| compound | symmetry | system | functional | remark | result |
|---|---|---|---|---|---|
| boron arsenide (110) on top of AlGaN₂(100) [wurtzite (11-20)] | - | - | ML-r2SCAN+rVV10 with HSE06 band edges | - | VBM of BAs relative to AlGaN₂ 2.43 eV |
| Cu3NbS4 | P-43m | Cl on S's site | ML-HSE | further charges may be stable | (+1/0) defect level above the top of the valence band 1.69 eV |
| CoTc gate electrode on a-HfO₂ | - | - | ML-r²SCAN | a learned potential made the glass; this method failed a lab check | effective work function 4.23 eV |
| BiAgBaSe₃ | P2₁/m | Fe dopant on a Bi site | ML-r2SCAN+rVV10 with HSE06 band edges | further charges may be stable | (0/-1) defect level above the top of the valence band 0.71 eV |